Estimates for ideal, clean interfaces

Pmmn RuB2(110) on top of R32 Ni3S2(10-11) by ML-predicted r2SCAN+rVV10 → work of separation 2.03 J/m²
Pm-3m NdB6(111) on top of Pmmn Ag3Sn(100) by ML-predicted r2SCAN+rVV10 → work of separation 1.33 J/m²
I222 Ag2BaSnS4(001) on top of Pnma SrY2O4(001) by ML-predicted r2SCAN+rVV10 → work of separation 0.62 J/m²
Pm-3m ScAl3(110) on top of R-3m Ba3Nb2O8(01-12) by ML-predicted r2SCAN+rVV10 (remark: this method failed a lab check: work of separation) → work of separation 1.25 J/m²
P63/mmc PdTe(10-10) on top of I-42d MgGeAs2(110) by ML-predicted r2SCAN+rVV10 (remark: this method failed a lab check: work of separation) → work of separation 0.94 J/m²
Pm-3m TiRu(110) on top of Pm-3m HoMg(110) by ML-predicted r2SCAN+rVV10 → work of separation 3.13 J/m²
P6222 NbSi2(0001) on top of I4/mcm Co2B(211) by ML-predicted r2SCAN+rVV10 → work of separation 4.1 J/m²
P63/mmc Cd(0001) on top of P21/c Ba2TiO4(010) by ML-predicted r2SCAN+rVV10 (remark: this method failed a lab check: work of separation) → work of separation 0.6 J/m²
Pnma IrSi(011) on top of P21/m HfSe3(001) by ML-predicted r2SCAN+rVV10 (remark: this method failed a lab check: work of separation) → work of separation 0.77 J/m²
P6422 TaSi2(0001) on top of Pm-3m ScPd3(110) by ML-predicted r2SCAN+rVV10 → work of separation 4.09 J/m²
Cmcm VB(111) on top of Pnnm FeAs2(010) by ML-predicted r2SCAN+rVV10 (remark: this method failed a lab check: work of separation) → work of separation 2.39 J/m²
Pm-3m NbIr3(111) on Fd-3m Ge(100) by ML-predicted r2SCAN+rVV10 (remark: this method failed a lab check: work of separation) → work of separation 3.06 J/m²
I41/amd Sn(100) on P-3m1 HfS2(0001) by ML-predicted r2SCAN+rVV10 (remark: this method failed a lab check: work of separation) → work of separation 0.48 J/m²
I4/mmm ZrAl3(101) on top of Pm-3m BaMoO3(100) by ML-predicted r2SCAN+rVV10 → work of separation 2.33 J/m²
Cmcm ScGe(111) on top of P63/mmc Nd(0001) by ML-predicted r2SCAN+rVV10 → work of separation 2.05 J/m²
Fd-3m LuIr2(100) on top of I4/mmm Hf3Te2(001) by ML-predicted r2SCAN+rVV10 → work of separation 1.57 J/m²
Fd-3m YPt2(111) on top of Fd-3m LaPt2(111) by ML-predicted r2SCAN+rVV10 → work of separation 3.76 J/m²
P6/mmm HfB2(10-11) on top of P63/mmc Ti2InN(0001) by ML-predicted r2SCAN+rVV10 → work of separation 4.35 J/m²
R-3m Ti8C5(01-12) on top of Pnma MoO3(100) by ML-predicted r2SCAN+rVV10 (remark: this method failed a lab check: work of separation) → work of separation 2.73 J/m²
P63/mmc CrSb(0001) on P63/mmc Zn(0001) by ML-predicted r2SCAN+rVV10 → work of separation 1.57 J/m²
C2/m Ni3Sn4(001) on top of Pm-3m FeNi3(110) by ML-predicted r2SCAN+rVV10 → work of separation 2.99 J/m²
Fm-3m TbTe(100) on top of I4/mcm Hf2Si(101) by ML-predicted r2SCAN+rVV10 → work of separation 1.61 J/m²
R32 Ni3S2(21-31) on P4/nmm TaMoN(001) by ML-predicted r2SCAN+rVV10 → work of separation 1.39 J/m²
Fm-3m VN(100) on top of Pnma CsPbBr3(010) by ML-predicted r2SCAN+rVV10 (remark: this method failed a lab check: work of separation) → work of separation 0.61 J/m²
I4/mmm TiGa3(001) on top of Fm-3m ThGe(100) by ML-predicted r2SCAN+rVV10 → work of separation 2.17 J/m²
Cmmm Ta5B6(010) on top of Pm-3n V3Si(110) by ML-predicted r2SCAN+rVV10 → work of separation 5.64 J/m²
Pmmn CuTe(001) on top of Pbam Ru5Si3(010) by ML-predicted r2SCAN+rVV10 → work of separation 1.42 J/m²
Pbcn Mo2C(101) on top of Pnma PtSi(100) by ML-predicted r2SCAN+rVV10 → work of separation 3.81 J/m²
Pm-3m BaNbO3(100) on top of F-43m CdS(110) by ML-predicted r2SCAN+rVV10 (remark: this method failed a lab check: work of separation) → work of separation 0.97 J/m²
Nb(110) bonded to MoSi2(001) by ML-predicted r2SCAN+rVV10 (remark: this method has passed no lab check, and failed one on pairs that react) → work of separation 4.37 J/m²
Fd-3m YIr2(110) on Fm-3m Ir(110) by ML-predicted r2SCAN+rVV10 → work of separation 5.87 J/m²
P4/mcc NbTe4(110) on top of Cmcm Nb2B3(010) by ML-predicted r2SCAN+rVV10 → work of separation 2.44 J/m²